Machine-learning estimates for real and hypothetical materials (not simulated directly).

ML-r2SCAN+rVV10 gives non-crystalline (Zr0.66Ge0.34)O2 (remark: a learned potential made the glass) an elastic modulus (E) of 113 GPa. an ML model of a dielectric-dependent hybrid+SOC predicts that the Sr0.5Pb0.5SnO3/CaHfO3 heterojunction on KSbO3(001) (remark: this method failed a lab check) has a VBM of Sr0.5Pb0.5SnO3 relative to CaHfO3 of 0.9 eV. ML-r2SCAN+rVV10 with HSE06 band edges predicts that orthorhombic LaAsTe(100) on monoclinic ScTaO4(010) has a VBM of LaAsTe relative to ScTaO4 of 4.8 eV. ML-r2SCAN+rVV10 gives TlGeI3 in #160 a B_0 of 17 GPa. ML-r2SCAN+rVV10 gives BaKAs in #166 a rigidity modulus of 11 GPa. ML-r2SCAN+rVV10 with HSE06 band edges predicts that P4/nmm PrOCl(001) on Ibam SiSe2(100) (remark: 4f levels left out) has a VBM of PrOCl relative to SiSe2 of -1.5 eV. ML-r2SCAN+rVV10 gives cubic Rb2O(110)/rhombohedral CsICl2(12-32) (remark: this method failed a lab check) a W_sep of 0.6 J m⁻². ML-r2SCAN predicts that the (112) surface of Rb3CoSe3 in Cmce has an ionisation energy of 3.4 eV. ML-r2SCAN+rVV10 gives cubic Si(111)/tetragonal AlInP2(112) [zincblende (110)] (remark: this method failed a lab check) a W_sep of 2.1 J m⁻². an ML model of a dielectric-dependent hybrid+SOC predicts that the SrZrO3/Sr0.5Pb0.5ZrO3 heterojunction on BaHf0.5Sn0.5O3(001) (remark: this method failed a lab check) has a VBM of SrZrO3 relative to Sr0.5Pb0.5ZrO3 of -1.2 eV. ML-r2SCAN+rVV10 gives non-crystalline Te-Ga-In-O (cation ratio Te:Ga:In = 53:25:22) (remark: a learned potential made the glass) a formation energy of -1.5 eV per atom. ML-r2SCAN predicts that Ba3In3Cu3Sb in #11 has a rigidity modulus of 18 GPa.